Approximate values from a learned model (not first-principles results):

| Compound | Space group | System | Method | Remark | Transition level above valence band (+1/0) [eV] |
|---|---|---|---|---|---|
| HfO2 | P21/c | Ta on Hf's site | ML-PBE0 | further charges may be stable | 4.84 |
| HTeO3 | Pna21 | N on O's site | ML-r²SCAN+rVV10 with HSE06 band edges | further charges may be stable | 1.03 |
| cubic Sc₂O₃ | Ia-3 | substitutional Zr impurity at the Sc site (Zr_Sc) | ML-PBE0 | further charges may be stable | 5.48 |
| Cu2ZnO4 | P-1 | Cl on O's site | ML-r²SCAN with HSE06 band edges | further charges may be stable | 1.18 |
| orthorhombic CdGaON | Pca2₁ | Ga on the Cd site (Ga_Cd) | ML-HSE06 hybrid DFT | further charges may be stable | 1.64 |
| hexagonal AgAlO₂ | P6₃/mmc | substitutional C impurity at the O site (C_O) | ML-HSE06 hybrid DFT | further charges may be stable | 0.83 |
| tetragonal Mg₅Se₄O | P-4c2 | native Se interstitial (Seᵢ) | ML-HSE06 hybrid DFT | further charges may be stable | 0.73 |
| LaAs2 | Cc | Te on As's site | ML-r²SCAN with HSE06 band edges | further charges may be stable | 0.88 |
| monoclinic Au₃SnP₇ | P2₁/m | substitutional S impurity at the P site (S_P) | ML-r²SCAN with HSE06 band edges | further charges may be stable | 0.45 |
| Ag3VTe3S | R3m | Br on S's site | ML-r²SCAN+rVV10 with HSE06 band edges | further charges may be stable | 0.22 |
| tetragonal AgGaHgGeS₄ | I-4 | substitutional F impurity at the S site (F_S) | ML-DD-RSH-CAM | further charges may be stable | 1.58 |
| rhombohedral Rb₈I₄Br₃Cl | R-3m | Br on the Rb site (Br_Rb) | ML-HSE06 hybrid DFT | further charges may be stable | 1.09 |
| tetragonal MgBeSn₂As₄ | I-4 | substitutional O impurity at the As site (O_As) | ML-r²SCAN+rVV10 with HSE06 band edges | further charges may be stable | 0.19 |
| tetragonal Be₂GeSiP₄ | I-4 | substitutional As impurity at the Si site (As_Si) | ML-DD-RSH-CAM | further charges may be stable | 1.51 |
| trigonal Nb₃SBr₇ | P3m1 | H interstitial defect (Hᵢ) | ML-r²SCAN+rVV10 with HSE06 band edges | further charges may be stable | 0.69 |
| rhombohedral ZnAl₂S₄ | R-3m | Zn vacancy (V_Zn) | ML-r²SCAN+rVV10 with HSE06 band edges | further charges may be stable | 0.27 |
| orthorhombic In₃SbTe₂Se₄ | Pnnm | substitutional Pt impurity at the In site (Pt_In) | ML-DD-RSH-CAM | further charges may be stable | 0.54 |
| orthoenstatite-type MgGeO₃ | - | substitutional Al impurity at the Ge site (Al_Ge) | ML-DD-RSH-CAM | further charges may be stable | 1.78 |
| arsenopyrite-type RhSb₂ | - | substitutional C impurity at the Sb site (C_Sb) | ML-r²SCAN with HSE06 band edges | further charges may be stable | 0.15 |
| Ag2BeSnS4 | I-4 | Fe on Be's site | ML-DD-RSH-CAM | further charges may be stable | 0.99 |
| rhombohedral Li₄YMgP₃ | R3m | P vacancy (V_P) | ML-DD-RSH-CAM | further charges may be stable | 1.46 |
| triclinic C₁₇H₁₆N₂O₄S | P-1 | N on the S site (N_S) | ML-r²SCAN with HSE06 band edges | further charges may be stable | 0.47 |
| monoclinic YTaO₄ | P2/c | native Y interstitial (Yᵢ) | ML-HSE06 hybrid DFT | further charges may be stable | 4.80 |
| orthorhombic BaCuScSe₃ | Cmcm | substitutional Mg impurity at the Cu site (Mg_Cu) | ML-HSE06 hybrid DFT | further charges may be stable | 1.41 |